tetragonal BaRh2Sn2 in P4/nmm, no. 129
functional: ML-r2SCAN meta-GGA
unscreened plasma frequency: 3.50 eV

orthorhombic TbSc8Ta10Sb5C11 in Pmmm, no. 47
functional: ML-r2SCAN meta-GGA
formation energy from the elements: -0.77 eV/atom